hexagonal CaH<sub>2</sub> [P6<sub>3</sub>/mmc] by ML-DFT (r2SCAN) → shear modulus 33.4 GPa
tetragonal SrIn<sub>2</sub>O<sub>4</sub> [I4<sub>1</sub>/a] by ML-DFT (r2SCAN) → electronic part of the relative permittivity at the r²SCAN level 3.91
monoclinic Ba<sub>2</sub>DyNbO<sub>6</sub> [P2<sub>1</sub>/c], neutral vacancy on the Dy sublattice, at the Dy-rich extreme by ML-DFT (r2SCAN) → defect formation enthalpy ΔH<sub>f</sub> 13.36 eV
monoclinic SrP<sub>2</sub>O<sub>6</sub> [C2/c], S replacing O by ML-DD-RSH-CAM (remark: further charges may be stable) → (0/+) thermodynamic transition level above the valence band edge 3.04 eV
Mg2Sc2Te5 [P-3m1] by ML-r2SCAN+rVV10 → predicted E<sub>g</sub> 0.90 eV
Co<sub>72</sub>Hf<sub>13</sub>Ta<sub>15</sub> metallic glass by ML-DFT (r2SCAN) (remark: a learned potential made the glass; the modulus is about 15% above a fully relaxed glass's) → modulus of elasticity 153 GPa
a-Al<sub>0.53</sub>Hf<sub>0.37</sub>Ti<sub>0.07</sub>Zr<sub>0.03</sub>O<sub>1.735</sub> by ML-DFT (r2SCAN) (remark: a learned potential made the glass) → static dielectric constant 14.1
rhombohedral Al<sub>8</sub>Cd<sub>7</sub>P<sub>8</sub>Se<sub>2</sub>S<sub>9</sub> [R3m], P antisite on the S site by ML-r2SCAN with HSE06 band edges (remark: further charges may be stable) → (−/0) thermodynamic transition level above the valence band edge 0.30 eV
monoclinic KPtHg [C2/m] by ML-DFT (r2SCAN) → predicted E<sub>g</sub> 0.00 eV
trigonal Sr<sub>6</sub>CuAu [P-31c] by ML-DFT (r2SCAN) → plasma frequency 1.83 eV
hexagonal HfB<sub>2</sub> [P6/mmm], one boron and one hafnium atom with their lattice sites swapped, charge: 0 by ML-DFT (r2SCAN) → site-exchange energy for two neighboring atoms 14.24 eV
SrNi4Al8 [I4/mmm] by ML-DFT (r2SCAN) → plasma frequency 4.07 eV
trigonal Co<sub>2</sub>Ni<sub>3</sub>In [P-3m1], neutral vacancy on the In sublattice, at the In-rich extreme by ML-DFT (r2SCAN) → defect formation enthalpy ΔH<sub>f</sub> 1.57 eV
Na3Mn2TeO6 [P63mc] by ML-r2SCAN+U+rVV10 → bulk modulus B<sub>0</sub> 82 GPa
monoclinic Ge(SO<sub>3</sub>)<sub>2</sub> [P2<sub>1</sub>/c], N replacing O by ML-hybrid DFT (HSE06) (remark: further charges may be stable) → (0/+) thermodynamic transition level above the valence band edge 1.50 eV
Fm-3m PbTe(100) on P63/mmc Mg(10-10) by ML-r2SCAN+rVV10 (remark: this method failed a lab check) → W<sub>sep</sub> 0.82 J m-2
a-Te<sub>0.6</sub>Zr<sub>0.32</sub>Ta<sub>0.08</sub>O<sub>2.04</sub> by ML-r2SCAN+rVV10 (remark: a learned potential made the glass) → ΔE<sub>form</sub> -2.07 eV per atom
trigonal Cs<sub>2</sub>ZrF<sub>6</sub> [P-3m1] by ML-DFT (r2SCAN) → ε(0) 7.7
hexagonal GaB<sub>3</sub>C<sub>3</sub> [P6<sub>1</sub>22] by ML-hybrid DFT (HSE06) → predicted E<sub>g</sub> 1.35 eV
tetragonal ScTiSn [I4mm] by ML-DFT (r2SCAN) → plasma frequency 2.20 eV
PtIn<sub>2</sub>/β-Ga<sub>2</sub>O<sub>3</sub>(001) stack by ML-r2SCAN with HSE06 band edges (remark: this method failed a lab check) → Schottky barrier Φ<sub>n</sub> 0.98 eV
a-Nb<sub>0.56</sub>Ta<sub>0.44</sub>O<sub>2.5</sub> by ML-DFT (r2SCAN) (remark: a learned potential made the glass) → static dielectric constant 21.8
orthorhombic Gd<sub>3</sub>Al<sub>3</sub>CdAsS<sub>11</sub> [P222<sub>1</sub>] by ML-r2SCAN+rVV10 → CBM effective mass 6.4 m_e
orthorhombic BaMo<sub>2</sub>S<sub>3</sub> [Ccce] by ML-DFT (r2SCAN) → CBM effective mass 1.17 m_e
trigonal KHCdO<sub>2</sub> [P3m1] by ML-DFT (r2SCAN) → bulk modulus B<sub>0</sub> 54 GPa
Zn(0001)/PbF<sub>2</sub>(111) by ML-r2SCAN+rVV10 with HSE06 band edges → Schottky barrier Φ<sub>n</sub> 2.03 eV
tetragonal La<sub>8</sub>Cu<sub>2</sub>Sn<sub>3</sub>Au<sub>2</sub>O<sub>5</sub> [I4/m] by ML-DFT (r2SCAN) → predicted E<sub>g</sub> 0.00 eV
cubic Mg<sub>8</sub>SiSn<sub>3</sub> [Fm-3m] by ML-DFT (r2SCAN) → formation energy from the elements -0.21 eV per atom
tetragonal SrRhAuSn<sub>2</sub> [P4/nmm] by ML-DFT (r2SCAN) → plasma frequency 4.52 eV
orthorhombic K<sub>2</sub>CdSn [Cmcm] by ML-DFT (r2SCAN) → shear modulus 8.3 GPa
monoclinic TcIBr<sub>3</sub> [Cc] by ML-r2SCAN+rVV10 → hole mass 5.7 m_e
SbB2Se7 [P21/c] by ML-DFT (r2SCAN) → bulk modulus B<sub>0</sub> 14.1 GPa